Approximate values: calculated results with some random noise added.

The predicted ΔE_seg (GaAs bulk → interface) for a substitutional O impurity (As or P site) at the In0.5Ga0.5P/GaAs(001) interface (1.56×10¹⁴ cm⁻²), using approximate r2SCAN meta-GGA, is -0.57 eV.
Applied to the fluorine interstitial defect at the interface formed by Si0.5Ge0.5 on the (111) face of silicon (0.65×10¹⁴ cm⁻²) (remark: the alloy is an ordered stand-in), approximate r2SCAN meta-GGA gives the segregation energy from bulk Si as about -0.10 eV.
The predicted ΔE_seg (Al0.25Ga0.75N bulk → interface) for oxygen substituted for nitrogen at the interface of Al0.25Ga0.75N grown on GaN(0001) (0.95×10¹⁴ cm⁻²), using approximate r2SCAN meta-GGA, is about -0.02 eV.
System: Sn in place of Ga or In at the interface of In0.5Ga0.5As on InP(001) (0.72×10¹⁴ per cm²); functional: approximate r2SCAN meta-GGA; ΔE_seg (InP bulk → interface): about -0.16 eV.
The value we adopt for the approximate HSE06 hybrid DFT ΔE_seg (Al0.25Ga0.75As bulk → interface) of antimony substituted for arsenic at the interface of Al0.25Ga0.75As grown on GaAs(001) (1.56×10¹⁴ cm⁻²) is -0.12 eV.
System: interstitial F at the In0.5Ga0.5As/InP(001) interface (1.43×10¹⁴ cm⁻²); functional: approximate r2SCAN meta-GGA; ΔE_seg (In0.5Ga0.5As bulk → interface): about -0.21 eV.
The approximate r2SCAN meta-GGA value of the ΔE_seg (In0.5Ga0.5As bulk → interface) for O in place of As or P at the interface of In0.5Ga0.5As on InP(001) (1.43×10¹⁴ per cm²) is about -0.25 eV.
Next is the bromine interstitial defect at the interface formed by Si0.5Ge0.5 on the (111) face of silicon (1.95×10¹⁴ cm⁻²) (remark: another sort of site lies lower; the alloy is an ordered stand-in), where approximate HSE06 hybrid DFT puts the ΔE_seg (Si0.5Ge0.5 bulk → interface) at about 0.0 eV.
We consider antimony substituted for nitrogen at the interface of In0.25Ga0.75N grown on GaN(0001) (2.85×10¹⁴ cm⁻²), for which the approximate HSE06 hybrid DFT ΔE_seg (In0.25Ga0.75N bulk → interface) is about -0.17 eV.
